{"formula": "Sr7ZrSi6O21", "sg": "R-3", "xc": "ML-r²SCAN shifted to the HSE06 gap", "Abbe coefficient": 58.8}
{"formula": "LiBi(SO4)2", "sg": "P2_1/m, no. 11", "xc": "ML-r²SCAN shifted to the HSE06 gap+SOC", "Abbe coefficient": 31.2}
{"formula": "Ba2CeO4", "sg": "Pmm2, no. 25", "xc": "ML-r²SCAN shifted to the HSE06 gap", "Abbe coefficient": 29.9}
{"formula": "K3LiTh2O6", "sg": "C2/c, no. 15", "xc": "ML-r²SCAN shifted to the HSE06 gap", "Abbe coefficient": 42.0}
{"formula": "Co3Ga2Si3O12", "sg": "Ia-3d, no. 230", "xc": "ML-r²SCAN+U shifted to the HSE06 gap", "Abbe coefficient": 51.5}
{"formula": "C3H5N3O2", "sg": "Pna2_1, no. 33", "xc": "ML-r²SCAN+rVV10 shifted to the HSE06 gap", "Abbe coefficient": 43.8}
{"formula": "SrEu(PN2)Br2", "sg": "Cm, no. 8", "xc": "ML-r²SCAN shifted to the HSE06 gap", "Abbe coefficient": 13.4}
{"formula": "Mg3ZnSn3GeO12", "sg": "C222", "xc": "ML-r²SCAN+U shifted to the HSE06 gap", "Abbe coefficient": 37.0}